Br1 Ca1 N1 Zn1 (space group Cc); ML-DFT-r2SCAN; electron effective mass m* 0.34 mₑ
platinum radium oxide PtRa$_2$O$_6$ (space group Cm); ML-r2SCAN+U; electron effective mass m* 7.3 mₑ
C$_8$H$_5$BrN$_2$O (space group P-1); ML-r2SCAN+rVV10; electron effective mass m* 5.5 mₑ
Ar1 I1 P1 Zn2 (space group P-1); ML-r2SCAN+rVV10; electron effective mass m* 0.30 mₑ
Bi1 La1 N2 P1 Sc1 (space group Cc); ML-DFT-r2SCAN; electron effective mass m* 0.47 mₑ
H2 K4 S1 (space group I4$_1$/amd); ML-r2SCAN+rVV10; electron effective mass m* 0.81 mₑ
lanthanum magnesium titanium oxide La$_4$MgTi$_6$O$_{16}$ (space group P4/mbm); ML-r2SCAN+U; electron effective mass m* 1.66 mₑ
KGeF5 (space group P4/mmm); ML-DFT-r2SCAN; electron effective mass m* 0.71 mₑ
C11H8O3 (space group C2/c); ML-r2SCAN+rVV10; electron effective mass m* 5.4 mₑ
barium calcium tin selenide Ba$_2$CaSnSe$_4$ (space group P2/m); ML-r2SCAN+rVV10; electron effective mass m* 0.41 mₑ
C4 Ga4 Ge3 P4 Si1 (space group P-1); ML-DFT-r2SCAN; electron effective mass m* 0.43 mₑ
Mg3 O6 Te1 (space group R3); ML-r2SCAN+U; electron effective mass m* 0.43 mₑ